ML estimates for materials that may not exist (not simulated directly).

At the ML-r²SCAN+rVV10 level, the (11-2) face of CaPtH3 (calcium platinum hydride) [C2/c] shows a γ_surf of 0.7 J m-2.
According to ML-r²SCAN, Ba7Pd5 [C2/m] has a room-temperature resistivity of 61 uOhm cm.
According to ML-r²SCAN with HSE06 band edges, B vacancy in B22P3S4 [P-3m1] (remark: further charges may be stable) has a donor level (1+/0) above Ev of 0.6 eV.
According to ML-r²SCAN+rVV10 with HSE06 band edges, an orthorhombic LiC(101)/trirutile MgSb2O6(100) heterostructure has a valence band offset ΔEv (positive if lower in the substrate) of 1.1 eV.
According to ML-r²SCAN+rVV10, the oxygen–selenium anti-site defect pair in O3Sb16Se21 [P-1] (charge: 0) has a formation energy of a close antisite pair of 0.7 eV.
At the ML-r²SCAN level, a neutral Te vacancy in AlSnTe3 [P-31m] (Te-rich) shows a formation energy of 1.1 eV.
According to ML-r²SCAN+rVV10, monolayer SnO on Cu(100) has a work of adhesion W_adh for rigid separation of 1.2 J m-2.
At the ML-r²SCAN+rVV10 with HSE06 band edges level, Cmcm NiB(110) on P-31m SrSb2O6(11-20) (remark: this method failed a lab check) shows a ΦBn of 1.2 eV.
According to ML-r²SCAN+rVV10, As2Ge2Se5 [P-3m1] has a modulus of rigidity (G) of 30 GPa.
According to ML-r²SCAN, the Nb4N5/Si(110) interface has a specific interface energy γi of 1.4 J m-2.
According to ML-r²SCAN+rVV10, EuBr3·6H2O [P2/c] has a hole mass of 7 mₑ.
At the ML-r²SCAN with HSE06 band edges level, the PdH/Si(111) interface (remark: this method failed a lab check) shows a ΦBn of 0.6 eV.
According to ML-HSE, Rb3MgNi2F9 (rubidium magnesium nickel fluoride) [P-3m1] has an optical permittivity ε_opt of 2.3.
At the ML-r²SCAN level, barium metatantalate [Cmcm] shows an enthalpy of formation of -3.3 eV atom⁻¹.
At the ML-r²SCAN level, CN31Ta14Ti16Zn2 [P-4m2] shows an enthalpy of formation of -1.5 eV atom⁻¹.
At the ML-r²SCAN level, Al3GaIn2S3Se3 [P21] shows a hole mass of 1.1 mₑ.
At the ML-r²SCAN with HSE06 band edges level, Ta5B6 on AlN(10-10) (remark: this method failed a lab check) shows a ΦBn of 2.6 eV.
According to ML-r²SCAN, the (110) surface of ScBO3 [Cmcm] has a γ_surf of 0.8 J m-2.
At the ML-r²SCAN+rVV10 with HSE06 band edges level, WSSe monolayer (Se side down) supported on TiS2 (remark: this method failed a lab check) shows a ΦBn of 2.0 eV.
At the ML-r²SCAN+rVV10 level, Se and Fe on each other's sites in Y3FeSe [P21/m] (charge: 0) shows a formation energy of a close antisite pair of 1.9 eV.
According to ML-r²SCAN+rVV10 with HSE06 band edges, a cubic NaCl(100)/monoclinic Nb2O5(001) heterostructure has a valence band offset ΔEv (positive if lower in the substrate) of 0.7 eV.
At the ML-HSE level, pyrochlore In2O7Pt2 shows an optical permittivity ε_opt of 6.1.
According to ML-r²SCAN+U, Al6CoIrO20P2V3 [P21] (remark: without LO-TO splitting) has an ω_max(Γ) of 1019 cm^-1.
According to ML-r²SCAN, the (11-26) surface of TaNb2Ru9 [R-3m] has a γ_surf of 2.7 J m-2.
At the ML-r²SCAN level, Cu with Se in solid solution (850 K) shows a grain-boundary segregation free energy ΔG_seg of -0.8 eV.
At the ML-r²SCAN+U level, Cr6NiHg2O12 [C2/c] shows a bulk modulus B of 148 GPa.
According to ML-r²SCAN+rVV10, Al0.87Si0.08Hf0.05O1.565 glass (remark: a learned potential made the glass) has an E-modulus of 154 GPa.
According to ML-r²SCAN with HSE06's shift, W0.79Mg0.18Ga0.03O2.595 glass (remark: a learned potential made the glass; this method failed a lab check) has an estimated optical band gap Eg from the Tauc plot of 4.2 eV.
At the ML-r²SCAN+rVV10 with HSE06 band edges level, Te on Se's site in Mg2Cd3Se5 [I-4m2] (in the growth that favours it most) (remark: further charges may be stable) shows a defect formation energy with EF halfway between the VBM and CBM of 0.1 eV.
At the ML-r²SCAN+rVV10 level, monolayer GeS on Pd(110) shows a work of adhesion W_adh for rigid separation of 3.5 J m-2.
According to ML-r²SCAN, Sc in Ni at 500 K has a grain-boundary segregation free energy ΔG_seg of -1.0 eV.
At the ML-r²SCAN level, AuCdMoNaTe5 [Pccm] shows a modulus of rigidity (G) of 9 GPa.